* (110) K3LaAs2 surface (space group C2/c), from the bulk band edges: ML-HSE06 ionization potential (IP) 2.6 eV